Machine-learning estimates for known or invented materials (not first-principles results)

Calculations on Zn0.5Mg0.5S0.375Se0.625/Hg0.4375Zn0.5625S on ZnSe(001) with ML-HSE06+SOC (remark: this method failed a lab check) yield an electron barrier from Zn<sub>0.5</sub>Mg<sub>0.5</sub>S<sub>0.375</sub>Se<sub>0.625</sub> into Hg<sub>0.4375</sub>Zn<sub>0.5625</sub>S of -1.16 eV.

Calculations on amorphous Ba<sub>15</sub>As<sub>9</sub>Si<sub>76</sub> with ML-r2SCAN with HSE06's shift (remark: a learned potential made the glass; this method failed a lab check) yield a predicted E<sub>g</sub> (Tauc) of 1.53 eV.

With ML-HSE06+SOC, we obtain for Si0.5Ge0.5/In0.25Al0.75As0.6875Sb0.3125 on GaAs(110) (remark: this method failed a lab check) a hole barrier from Si<sub>0.5</sub>Ge<sub>0.5</sub> into In<sub>0.25</sub>Al<sub>0.75</sub>As<sub>0.6875</sub>Sb<sub>0.3125</sub> of -0.02 eV.

Calculations on Rb2Li2US4 (C2/m, no. 12) with ML-r2SCAN+rVV10 yield an electron band mass of 8.4 m_e.

Calculations on In<sub>2</sub>PdSi<sub>2</sub> (C2/m, monoclinic) with ML-DFT-r2SCAN yield a predicted energy gap of 0.00 eV.

Calculations on a (10-11)-oriented Er<sub>6</sub>SnGe<sub>2</sub>Te<sub>2</sub>C<sub>3</sub> surface (P-3m1, trigonal) with ML-DFT-r2SCAN yield an energy of fluorine adsorption with the regularized-restored SCAN (r²SCAN) functional of -2.54 eV.

With ML-DFT-r2SCAN, we obtain for Rb<sub>6</sub>Ca<sub>21</sub>Al<sub>2</sub>P<sub>18</sub> (P-4b2, tetragonal) an electron band mass of 0.78 m_e.

Calculations on BiCuS<sub>2</sub>(001) with an Ag(100) overlayer with ML-r2SCAN+rVV10 with HSE06 band edges (remark: this method failed a lab check) yield an E<sub>c</sub> − E<sub>F</sub> at the interface of -0.04 eV.

Calculations on a (0001)-oriented La<sub>3</sub>Au<sub>4</sub>Sn<sub>4</sub> surface (P-3, trigonal) with ML-DFT-r2SCAN yield a surface formation energy of 0.89 J m-2.

With ML-DFT-r2SCAN, we obtain for the Si_Ba–Ba_Si double antisite in high-temperature barium metasilicate (charge: 0) an energy required to interchange two atoms on nearby lattice sites of 6.43 eV.

Calculations on the Hf(10-10)–HfS<sub>2</sub> monolayer interface with ML-r2SCAN+rVV10 yield an unrelaxed work of separation W<sub>sep</sub> of 2.74 J m-2.

Calculations on Ba<sub>3</sub>W<sub>2</sub>O<sub>9</sub>(11-23) covered by Cu<sub>2</sub>MgSiSe<sub>4</sub>(010) with ML-r2SCAN+rVV10 with HSE06 band edges yield a hole barrier from Cu<sub>2</sub>MgSiSe<sub>4</sub> into Ba<sub>3</sub>W<sub>2</sub>O<sub>9</sub> of 2.67 eV.

With ML-DFT-r2SCAN, we obtain for MgN (C2/m) (at 300 K) a phonon thermal conductivity of the isotopically pure crystal of 18.7 W m⁻¹ K⁻¹.

Calculations on F substituting for S (F<sub>S</sub>) in HgCd<sub>2</sub>Se<sub>2</sub>S (Cmc2<sub>1</sub>, orthorhombic) with ML-r2SCAN+rVV10 with HSE06 band edges (remark: further charges may be stable) yield a trap level E<sub>t</sub> − E<sub>v</sub> (0/1-) of 1.21 eV.

With ML-DFT-r2SCAN, we obtain for RbMgAlP<sub>2</sub> (P2<sub>1</sub>/c, monoclinic) an electronic contribution to the dielectric constant of 5.96.

Calculations on monolayer GeSe on Zn(10-10) with ML-r2SCAN+rVV10 with HSE06 band edges (remark: this method failed a lab check) yield an E<sub>c</sub> − E<sub>F</sub> at the interface of 0.85 eV.

Calculations on the In<sub>x</sub>Ga<sub>1−x</sub>As (x = 0.5)/In<sub>0.3125</sub>Al<sub>0.6875</sub>As<sub>0.875</sub>P<sub>0.125</sub> heterojunction, coherently strained to (001)-oriented InP with ML-HSE06+SOC (remark: this method failed a lab check) yield a hole barrier from In<sub>0.5</sub>Ga<sub>0.5</sub>As into In<sub>0.3125</sub>Al<sub>0.6875</sub>As<sub>0.875</sub>P<sub>0.125</sub> of 0.32 eV.

Calculations on Al<sub>3</sub>W on a HfO<sub>2</sub> substrate with ML-DFT-r2SCAN (remark: a learned potential made the glass) yield an unrelaxed work of separation of 1.91 J m-2.

With ML-r2SCAN with HSE06 band edges, we obtain for ScAu deposited on diamond(110) (remark: this method failed a lab check) an E<sub>c</sub> − E<sub>F</sub> at the interface of 4.38 eV.

Calculations on a (001)-oriented Sm<sub>2</sub>Os<sub>2</sub>Al surface (Immm, orthorhombic) with ML-DFT-r2SCAN yield a surface formation energy of 1.21 J m-2.

With ML-DFT-r2SCAN, we obtain for the Fe_Ni–Ni_Fe double antisite in FeNi<sub>14</sub>Sb (P4/mmm, tetragonal) (charge: 0) an energy required to interchange two atoms on nearby lattice sites of -0.18 eV.

With ML-r2SCAN and PBEsol+U, we obtain for Pb<sub>2</sub>SeS (R-3m, rhombohedral) an electronic contribution to the dielectric constant of 19.2.

With ML-r2SCAN+rVV10 with HSE06 band edges, we obtain for Pm-3m NiAl(110) on P4/nmm SnO(001) (remark: this method failed a lab check) an E<sub>c</sub> − E<sub>F</sub> at the interface of -0.21 eV.

With ML-DFT-r2SCAN, we obtain for Pt<sub>2</sub>Ge deposited on GaN(000-1) an interface energy of 1.06 J m-2.

Calculations on Ca<sub>3</sub>MoO<sub>6</sub> (Ia-3, cubic) with ML-r2SCAN+U yield a predicted energy gap of 2.97 eV.

With ML-DFT-r2SCAN, we obtain for CuAl<sub>5</sub>S<sub>8</sub> (C2, monoclinic) (absolute temperature 300 K) a phonon thermal conductivity of the isotopically pure crystal of 9.2 W m⁻¹ K⁻¹.

With ML-RPBE, we obtain for a (110)-oriented Ti<sub>14</sub>Al<sub>8</sub>Si<sub>21</sub>B<sub>3</sub>Rh<sub>2</sub> surface (Fmm2, orthorhombic) a RPBE-calculated nitrogen adsorption energy ΔE_N* of -1.33 eV.

With ML-r2SCAN+rVV10 with HSE06 band edges, we obtain for the Tl(0001)–WS<sub>2</sub> monolayer interface (remark: this method failed a lab check) an E<sub>c</sub> − E<sub>F</sub> at the interface of 0.28 eV.

Calculations on YCoZn<sub>2</sub> (Cmcm, orthorhombic) with ML-DFT-r2SCAN yield a plasma energy of 3.12 eV.

Calculations on amorphous Ge<sub>49</sub>Sb<sub>21</sub>Te<sub>30</sub> with ML-r2SCAN+D3 (remark: a learned potential made the glass) yield a predicted band gap (tail states excluded) of 1.00 eV.

With ML-r2SCAN+rVV10 with HSE06 band edges, we obtain for P-3m1 CaMg2Bi2(0001) on Fm-3m ZrO2(111) a hole barrier from CaMg<sub>2</sub>Bi<sub>2</sub> into ZrO<sub>2</sub> of 4.89 eV.

With ML-r2SCAN+rVV10, we obtain for RbTlThI<sub>6</sub> (P-31c, trigonal) a heat of formation of -1.31 eV per atom.